Estimates for ideal, clean interfaces

CoAl(110)/RuB2(210) stack by ML-r²SCAN+rVV10 (remark: this method has passed no lab check, and failed one on pairs that react) → interfacial work of separation 3.7 J/m^2
antifluorite Li2O(111) covered by anti-PbCl2-type Cs2S(101) by ML-r²SCAN+rVV10 → interfacial work of separation 0.2 J/m^2
cubic HoTl(111) covered by bcc Mo(100) by ML-r²SCAN+rVV10 → interfacial work of separation 3.2 J/m^2
Fm-3m Ag(110) on Fm-3m BaO(100) by ML-r²SCAN+rVV10 (remark: this method failed a lab check: work of separation) → interfacial work of separation 0.7 J/m^2
hexagonal LaCu2(0001) covered by tetragonal ZrH2(101) by ML-r²SCAN+rVV10 → interfacial work of separation 2.2 J/m^2
Pm-3m AuZn(110) on Im-3m Cs(100) by ML-r²SCAN+rVV10 → interfacial work of separation 1 J/m^2
trirutile MgSb2O6(101) covered by cubic BAs(110) by ML-r²SCAN+rVV10 → interfacial work of separation 1.6 J/m^2
trigonal GaAsO4(0001) covered by antifluorite K2Te(111) by ML-r²SCAN+rVV10 → interfacial work of separation 1.1 J/m^2
hexagonal MoTe2(0001) covered by pyrochlore Bi2Ir2O7(111) by ML-r²SCAN+rVV10 (remark: this method failed a lab check: work of separation) → interfacial work of separation 0.7 J/m^2
orthorhombic Ag2SO4(001) covered by antiperovskite Ti3InN(111) by ML-r²SCAN+rVV10 (remark: this method failed a lab check: work of separation) → interfacial work of separation 2.7 J/m^2
P63mc ZnS(10-10) [4H polytype] on P-3m1 HfSe2(0001) by ML-r²SCAN+rVV10 → interfacial work of separation 0.3 J/m^2
tetragonal LuPO4(110) covered by hexagonal WC(11-20) by ML-r²SCAN+rVV10 (remark: this method failed a lab check: work of separation) → interfacial work of separation 1.8 J/m^2
cubic Cs2TeCl6(111) covered by trigonal SrMg2N2(0001) by ML-r²SCAN+rVV10 → interfacial work of separation 0.4 J/m^2
Sn(100)/LaGaO3(010) stack by ML-r²SCAN+rVV10 (remark: this method failed a lab check: a work of adhesion's change between two substrates) → interfacial work of separation 1.4 J/m^2
orthorhombic Ca3GeO(121) covered by orthorhombic BaPd(010) by ML-r²SCAN+rVV10 (remark: this method failed a lab check: work of separation) → interfacial work of separation 0.7 J/m^2
cubic CoGa(111) covered by α-Al(111) by ML-r²SCAN+rVV10 → interfacial work of separation 4.3 J/m^2
fcc Co(111) covered by orthorhombic RuB2(001) by ML-r²SCAN+rVV10 → interfacial work of separation 3 J/m^2
α-Al(111) covered by tetragonal TiSb2(101) by ML-r²SCAN+rVV10 → interfacial work of separation 1.5 J/m^2
cubic NaBr(100) covered by fcc Pd(100) by ML-r²SCAN+rVV10 (remark: this method failed a lab check: work of separation) → interfacial work of separation 0.7 J/m^2
tetragonal SrCu2O2(100) covered by orthorhombic TlF(100) by ML-r²SCAN+rVV10 → interfacial work of separation 0.5 J/m^2
Cmmm Ta5B6(010) on Pna21 ZnSiN2(010) by ML-r²SCAN+rVV10 (remark: this method failed a lab check: work of separation) → interfacial work of separation 2.7 J/m^2
hexagonal TiSe(10-10) covered by tetragonal TaTe4(100) by ML-r²SCAN+rVV10 → interfacial work of separation 1 J/m^2
β-Mo2N(101) covered by cubic RuAl(110) by ML-r²SCAN+rVV10 → interfacial work of separation 4.7 J/m^2
C2 Ni5Ge3(110) on Fm-3m SrO(100) by ML-r²SCAN+rVV10 (remark: this method failed a lab check: work of separation) → interfacial work of separation 1.2 J/m^2
chalcopyrite MgGeAs2(100) covered by monoclinic V2Se9(110) by ML-r²SCAN+rVV10 → interfacial work of separation 0.8 J/m^2
Pb(111)/N-ended Ti3AlN(111) stack by ML-r²SCAN+rVV10 (remark: this method has passed no lab check, and failed one on pairs that react) → interfacial work of separation 1.3 J/m^2
Ti(0001)/OsO2(110) stack by ML-r²SCAN+rVV10 (remark: this method has passed no lab check, and failed one on pairs that react) → interfacial work of separation 6.4 J/m^2
Tl(0001)/HfC(110) stack by ML-r²SCAN+rVV10 (remark: this method has passed no lab check, and failed one on pairs that react) → interfacial work of separation 2 J/m^2
Pnnm In4Se3(010) on F-43m GaSb(100) by ML-r²SCAN+rVV10 → interfacial work of separation 0.3 J/m^2
P-62m TaN(10-10) on Cmcm NaAlF4(010) by ML-r²SCAN+rVV10 (remark: this method failed a lab check: work of separation) → interfacial work of separation 0.9 J/m^2
Pm-3n Mo3Si(110) on Pbca ZnSb(010) by ML-r²SCAN+rVV10 (remark: this method failed a lab check: work of separation) → interfacial work of separation 3.2 J/m^2